Neural-network predictions for known or invented materials (not first-principles results)

According to ML-r²SCAN, NaAlSi₂O₆·H₂O (space group P1) has a static permittivity of 5.19. According to ML-r²SCAN, Au₂InGaS₄ (space group I-4) has a static permittivity of 14.5. At the ML-r2SCAN+U, with HSE06's ε∞ level, LaMn(CO3)2 (space group P-31c) shows a static permittivity of 13.2. At the ML-r²SCAN level, Cu₂AlInO₄ (space group P-3m1) shows a static permittivity of 9.2. According to ML-r2SCAN and r2SCAN+rVV10, La₃Mg₃Al₂InAs₈ (space group P6₃mc) has a static permittivity of 18.3. According to ML-HSEsol, Er₃Cu₃Sb₄ (space group I-43d) has a static permittivity of 28.1. At the ML-r²SCAN level, Cs₂Li₂Fe₂Bi₂S₇ (space group Cmme) shows a static permittivity of 16.9. At the ML-r2SCAN+U, with HSE06's ε∞ level, Y₂Ge₂O₇ (space group C2/m) shows a static permittivity of 10.0. According to ML-r2SCAN and r2SCAN+rVV10, CaZnTe₂ (space group Ama2) has a static permittivity of 12.2. According to ML-PBEsol+U, Sr₂Ru₃O₈ (space group C2/m) has a static permittivity of 14.3. According to ML-r2SCAN and r2SCAN+rVV10, Cs₈YTi₃Bi₄TeO₃ (space group Pbcm) has a static permittivity of 11.0. According to ML-r2SCANh, Rb₂HfS₃ (space group Pnma) has a static permittivity of 8.8.